| formula | symmetry | case | functional | result |
|---|---|---|---|---|
| Ca8Ga2Ge | C2/m | (010) surface | an ML model of the study of adsorption in HSE06 (starting from r²SCAN's structures) | adsorption energy of O by HSE06 -2.86 eV |
| Er3Fe6Zn2(211) slab | Im-3m | - | ML-r2SCAN | adsorption energy of H by r2SCAN -1.01 eV |
| BaSrZn10(001) slab | Pmmm | - | ML-r2SCAN | adsorption energy of CH3 by r2SCAN 0.44 eV |
| CrN(10-14) slab | R3m | - | an ML model of the study of adsorption in HSE06+D4 (starting from r²SCAN's structures) | adsorption energy of H by HSE06+D4 -0.78 eV |
| BiPtSe(11-22) slab | P-3m1 | - | ML-RPBE | adsorption energy of H by RPBE -0.03 eV |
| Sr2LuN3(10-11) slab | P-3m1 | - | ML-BEEF-vdW, on RPBE's structures | adsorption energy of O by BEEF-vdW -0.54 eV |
| Pd5Pb2O6 | P-31m | (11-21) surface | ML-r2SCAN | adsorption energy of COOH by r2SCAN -1.41 eV |
| Ti2WN3 | Immm | (010) surface | an ML model of the study of adsorption in HSE06 (starting from r²SCAN's structures) | adsorption energy of CO by HSE06 -1.25 eV |
| ThNi2Ge2(103) slab | I4/mmm | - | ML-RPBE | adsorption energy of H by RPBE 0.05 eV |
| MnCrNi(100) slab | Amm2 | - | an ML model of the study of adsorption in HSE06 (starting from r²SCAN+rVV10's structures) | adsorption energy of C by HSE06 1.64 eV |
| V4Si5As3(001) slab | P4mm | - | ML-RPBE | adsorption energy of H by RPBE -0.10 eV |
| Y3Sc6FeCo6Ir2(0001) slab | R-3m | - | an ML model of the study of adsorption in HSE06 (starting from r²SCAN's structures) | adsorption energy of Cl by HSE06 -2.66 eV |
| TiO3(11-20) slab | R-3c | - | ML-RPBE | adsorption energy of H by RPBE -0.63 eV |
| Fe2Rh5Ir2(01-1) slab | P-1 | - | ML-r2SCAN | adsorption energy of CO by r2SCAN -2.33 eV |
| LaPdAl2(010) slab | Cmcm | - | ML-RPBE | adsorption energy of H by RPBE -0.44 eV |
| Ba5La5In2Pt4(001) slab | Immm | - | ML-r2SCAN | adsorption energy of F by r2SCAN -3.00 eV |
| BaPr2MgO5(110) slab | P4/mmm | - | an ML model of the study of adsorption in HSE06 (starting from r²SCAN's structures) | adsorption energy of F by HSE06 -0.20 eV |
| LaTh5(131) slab | Cmmm | - | ML-RPBE | adsorption energy of H by RPBE -0.68 eV |
| NbIrSn | F-43m | (110) surface | an ML model of the study of adsorption in HSE06 (starting from r²SCAN's structures) | adsorption energy of S by HSE06 -2.53 eV |
| La4As2PS(111) slab | P2/m | - | an ML model of the study of adsorption in HSE06 (starting from r²SCAN+rVV10's structures) | adsorption energy of H by HSE06 0.20 eV |
| Ca5Zn2Sn5(112) slab | Immm | - | an ML model of the study of adsorption in HSE06 (starting from r²SCAN's structures) | adsorption energy of O by HSE06 -1.10 eV |
| Sr2Al3Ga3Pt2(111) slab | P-42m | - | ML-RPBE | adsorption energy of C by RPBE 3.03 eV |
| HfSi(0001) slab | P-3 | - | ML-RPBE | adsorption energy of CH3 by RPBE 0.25 eV |
| Pt9O2N4(11-23) slab | P-3c1 | - | ML-r2SCAN | adsorption energy of H by r2SCAN -0.90 eV |
| NiRh3(210) slab | Pm-3m | - | ML-r2SCAN | adsorption energy of H by r2SCAN -0.62 eV |
| Ba5Co2Ni3P5 | P63/mmc | (10-12) surface | ML-RPBE | adsorption energy of OH by RPBE -1.53 eV |
| RhIr(11-26) slab | R-3 | - | ML-r2SCAN | adsorption energy of NH3 by r2SCAN -1.19 eV |
| Sr2InMoO5N | Cmc21 | (100) surface | ML-r2SCAN | adsorption energy of CH3 by r2SCAN 0.57 eV |
| Mg2In2PN5(13-1) slab | P1 | - | ML-RPBE | adsorption energy of COOH by RPBE -0.99 eV |
| BiAlTeO6(0001) slab | P312 | - | ML-RPBE | adsorption energy of O by RPBE 3.20 eV |
| HfNAl(100) slab | Amm2 | - | ML-r2SCAN | adsorption energy of O by r2SCAN -2.32 eV |
| Zr9GaFe2Co2Te3(111) slab | P4/m | - | ML-RPBE | adsorption energy of H by RPBE -0.89 eV |